Estimates, from a fitted model

# ML-estimated forbidden gap [electronvolts]; ML-estimated highest phonon frequency ω_max [THz]
PRuS0.2O0.8 1.38, 20.1
Se0.94S0.06 1.91, 10.6
RbBiW2O8 3.29, 28.7
Te3HgI2Cl6 2.20, 8.91
CuFe0.99Mn0.01O2 1.30, 20.5
LaAl3In6S15 2.15, 13.5
HNZr (space group P4/nmm) 2.36, 36.7
CeCrSe2O 0.64, 13.1
Ag2In1.5Al0.5SnSe6 1.41, 10.4
Bi2BrO2F (space group P4/nmm) 2.94, 16.4
CsPS2 2.93, 16.1
K3Ta2PSe11 1.67, 12.2
CaB4O7 9.85, 38.5
Cs0.8Tl0.2IO3 3.80, 23.1
Tl2V9Se11 0.38, 8.90
KYSe2 3.27, 5.95
HoFe0.2Cr0.8O3 2.36, 21.3
Sn0.24Ge0.76S 1.43, 9.65
CrSbC4F10 3.17, 39.6
CaH2O7V2 2.98, 58.6
HoSCl 3.69, 9.55
H3AsF6 6.92, 61.5
V4InSe8 0.18, 9.55
Sr0.2Cd0.8S 2.46, 9.00
Rb2.95K0.05GePSe7 2.04, 12.9
Sr1.8Ba0.2Si 1.00, 6.91
La0.9Eu0.1GaO3 4.41, 21.2
H7C3N0.6I2.4O5 (space group C2/c) 2.87, 102
O12Rb2SrV4 2.88, 29.5
I0.8K0.2 1.54, 5.05
Co3La0.1B0.9O6 1.66, 33.6
Tl2Sn(GeS3)2 (space group P-3) 2.03, 12.2